Surrogate-model predictions for known or invented materials (not simulated directly)

| crystal | symmetry | method | modulus of rigidity (G) [GPa] |
|---|---|---|---|
| monoclinic LaMgSiO4F | C2/c, monoclinic | ML-r²SCAN+rVV10 | 56 |
| rhombohedral barium strontium lead fluoride BaSr2PbF8 | R-3m, rhombohedral | ML-r²SCAN | 29 |
| monoclinic plutonium osmium platinum bromide Pu12OsPt2Br12 | Cm, monoclinic | ML-r²SCAN+rVV10 | 15 |
| cubic gallium aluminum bismuth phosphide Ga12Al3BiP16 | I-43m, cubic | ML-LDA | 45 |
| hexagonal W2NbAu3 intermetallic | P6_3/mmc, hexagonal | ML-GGA-PBEsol | 80 |
| tetragonal scandium manganese lead oxide Sc2MnPb6O6 | P4mm, tetragonal | ML-r²SCAN | 23 |
| orthorhombic Ca3Al8Cu2Ni intermetallic | Cmmm, orthorhombic | ML-r²SCAN | 50 |
| rhombohedral NiSn(BO3)2 | R-3, rhombohedral | ML-r²SCAN | 92 |
| monoclinic ZrTaNbMo35N21 | Cm, monoclinic | ML-r²SCAN | 153 |
| GaSi | Pnma | ML-r²SCAN | 46 |
| rhombohedral praseodymium yttrium oxide PrY3O6 | R3, rhombohedral | ML-r²SCAN | 62 |
| rhombohedral zinc hafnium tungsten oxide ZnHfWO6 | R3, rhombohedral | ML-r²SCAN | 66 |
| ErAs2Ge2 | P-3m1 | ML-r²SCAN | 27 |
| cubic LiNbRhTl intermetallic | F-43m, cubic | ML-r²SCAN | 58 |
| SrBiCoRuO6 | Pc | ML-r²SCAN | 59 |
| monoclinic MgSc5Al3Ir intermetallic | Cm, monoclinic | ML-r²SCAN | 46 |